In place of calculations or measurements, all entries below give a machine-learned model's estimate of what the named method would yield. Some random noise has been added.

The ML-estimated HSE result for the binding energy (positive if they attract) (between neutral defects) of a Co–Sc defect pair (Co_Hf–Sc_i) in ordered Hf0.5Zr0.5O2 (Pc, alloy in an ordered configuration) is 7.2 eV.
The pair binding energy for neutral pair from neutral constituents (> 0 is attractive) obtained with ML-estimated HSE for an oxygen atom occupying a sulfur lattice site adjacent to a beryllium atom occupying a zinc lattice site (O$_{\mathrm{S}}$–Be$_{\mathrm{Zn}}$) in cubic ZnS is 0.54 eV.
If you need the binding energy of the complex for neutral pair from neutral constituents (positive means attraction) for a defect pair of Cd incorporated on the Ga sublattice and vanadium incorporated on the Ga sublattice in wurtzite GaN (P6_3mc, No. 186), ML-estimated HSE gives 3.7 eV.
Within ML-estimated HSE, the pair stabilization energy (energy saved by combining two neutral defects into a neutral complex) for the titanium-on-W substitution in the first coordination shell of the platinum adatom in 1L-WSe2 comes to 1.5 eV.
When the nearest-neighbour pair of an extra nitrogen atom on the monolayer and the Zr_Mo substitutional defect in 1L-MoS2 is treated with ML-estimated HSE, the binding energy (cost of moving the two defects far apart, all species neutral) is 1.1 eV.
Result for a boron–chlorine defect pair (B_i–Cl_O) in sinoite (Si2N2O), ML-estimated HSE level, association energy (neutral defects, energy released on pairing): about 0.34 eV.
Modelling the boron–lithium complex (B_i–Li_Sc) in C-type scandium sesquioxide with ML-estimated HSE, one finds that the association energy for neutral pair from neutral constituents (positive if bound) is about 7.10 eV.
In the case of substitutional Ca on the Ga site adjacent to substitutional Be on the Ga site (Ca$_{\mathrm{Ga}}$–Be$_{\mathrm{Ga}}$) in gallium antimonide-I, the association energy for neutral pair from neutral constituents (energy cost of separating the pair) from ML-estimated HSE is 0.77 eV.
Evaluating the binding energy (positive if they attract) (between neutral defects) for the Se–Mn complex (Se_N–Mn_i) in wurtzite GaN with ML-estimated HSE gives 0.4 eV.
ML-estimated HSE association energy (neutral pair from neutral constituents, positive = bound) for the Pd-Cu pair (Pd_Si–Cu_i) in sinoite (Si2N2O): 5.61 eV.
The ML-estimated HSE result for the binding energy (positive if they attract) (between neutral defects) of the Be_B-Ga_B associate in zinc-blende boron nitride is 1.37 eV.
For a Bi_O-F_i pair in cuprite cuprous oxide, the ML-estimated HSE binding energy (neutral pair from neutral constituents, positive means attraction) is 0.3 eV.
For the pairing energy (neutral defects, > 0 is attractive) for interstitial H next to interstitial Ti in zinc-blende GaP (F-43m), the ML-estimated HSE value is 1.8 eV.
Checked the ML-estimated HSE complex binding energy (sum of the two neutral formation energies minus that of the neutral pair) for substitutional arsenic on the Se site with an adsorbed zirconium atom as its nearest neighbour in 1L-MoSe2 and got 1.5 eV.
As for the vacancy–Mn complex (V_O–Mn_Sr) in tetragonal SrTiO3, the pair binding energy for neutral pair from neutral constituents (positive means attraction) with ML-estimated HSE comes out at 0.5 eV.
The value we adopt for the ML-estimated HSE pair binding energy (neutral pair from neutral constituents, positive = bound) of a nearest-neighbor Pt_Zn–Al_Zn pair in zinc-blende ZnS is 1.2 eV.
For reference, the ML-estimated HSE binding energy (positive if they attract) (between neutral defects) for interstitial H next to interstitial Zn in zinc-blende GaAs (F-43m) is 1.3 eV.
According to ML-estimated HSE, the binding energy of the complex (positive if bound) for neutral pair from neutral constituents for an interstitial Cu atom paired with an interstitial N atom in rutile stannic oxide equals 2.73 eV.
